Surrogate-model predictions

One O atom in an interstitial position and the S-on-Si substitution side by side in 3C-SiC was studied in estimated HSE06, where its energy lowering upon pairing, S_Si(+2) + O_i(0) → S_Si–O_i(+2) equals 0.41 eV.
Within estimated HSE06, the first-neighbour pair formed by Mn occupying one Hf site and the Ti-on-Hf substitution in monoclinic HfO2 (P21/c) is found to have a reaction energy gain for Mn_Hf(-3) + Ti_Hf(-1) → Mn_Hf–Ti_Hf(-4) of -0.44 eV.
Co at an interstitial site with Pd on the Si sublattice as its nearest neighbour in diamond cubic Si was studied in ML-predicted HSE06, where its energy gain upon Pd_Si(-1) + Co_i(+1) → Pd_Si–Co_i(0) equals 0.97 eV.
Within ML-estimated HSE06, substitutional Fe on the Al site immediately neighbouring Be on the Al sublattice in α-Al2O3 (R-3c) is found to have a pair binding energy (Be_Al(-1) + Fe_Al(0) → Be_Al–Fe_Al(-1)) of 0.21 eV.
Within ML-HSE06, C at a Si site next to a Lu_Si substitution in alpha-quartz SiO2 (P3221) is found to have a binding energy (positive if they attract) (between neutral defects) of 1.45 eV.
Within ML-predicted HSE06, the W_Ga-Zr_Ga complex in zinc-blende GaAs is found to have a binding energy (positive if they attract) (W_Ga(-1) + Zr_Ga(+1) → W_Ga–Zr_Ga(0)) of 0.45 eV.
Y substituting for Zr beside Hf in place of one O atom in HfZrO4 (Pc) (an ordered alloy) was studied in ML-estimated HSE06, where its binding energy associated with Hf_O(+6) + Y_Zr(-1) → Hf_O–Y_Zr(+5) equals 1.32 eV.
Within ML-estimated HSE06, Ca on the Al sublattice directly beside Fe substituting for Al in wurtzite AlN is found to have an energy lowering upon pairing, Ca_Al(+1) + Fe_Al(0) → Ca_Al–Fe_Al(+1) of 0.44 eV.